Estimated by a model fitted to DFT

Calculations on P6/mmm VB2(10-11) on R3m NiS(11-20) with surrogate r2SCAN+rVV10 yield a work of separation W_sep of 2 J m-2.
With surrogate r2SCAN+rVV10, we obtain for the hexagonal Co(10-10)/CoPt(100) interface a work of separation W_sep of 3.8 J m-2.
Calculations on the CeO₂(110)/RbCaF₃(110) interface with surrogate r2SCAN+rVV10 yield a work of separation W_sep of 0.9 J m-2.
Calculations on the LaZn₅(0001)/AlF₃(0001) interface with surrogate r2SCAN+rVV10 (remark: this method failed a lab check: work of separation) yield a work of separation W_sep of 0.9 J m-2.
With surrogate r2SCAN+rVV10, we obtain for Im-3m Mo(110) on C2/m GaTe(20-1) (remark: this method failed a lab check: work of separation) a work of separation W_sep of 1.3 J m-2.
With surrogate r2SCAN+rVV10, we obtain for the BaNb₄O₆(001)/PdSe₂(001) interface (remark: this method failed a lab check: work of separation) a work of separation W_sep of 1.1 J m-2.
With surrogate r2SCAN+rVV10, we obtain for P63/mmc MnTe(10-10) on P4/nmm PrOBr(001) a work of separation W_sep of 0.2 J m-2.
Calculations on the FePd(001)/ferroelectric orthorhombic HfO₂(100) interface with surrogate r2SCAN+rVV10 (remark: this method failed a lab check: work of separation) yield a work of separation W_sep of 2.1 J m-2.
With surrogate r2SCAN+rVV10, we obtain for the ZrTe₃(001)/ZrN(100) interface a work of separation W_sep of 1.3 J m-2.
Calculations on the Au(111)/ThRh₃(100) interface with surrogate r2SCAN+rVV10 yield a work of separation W_sep of 3.2 J m-2.
Calculations on the TaRu(110)/Ni₃P(100) interface with surrogate r2SCAN+rVV10 yield a work of separation W_sep of 4.6 J m-2.
Calculations on CuZn(110)/Pd₂Si(11−21) (Fe2P type) with surrogate r2SCAN+rVV10 (remark: this method has passed no lab check, and failed one on pairs that react) yield a work of separation W_sep of 2.7 J m-2.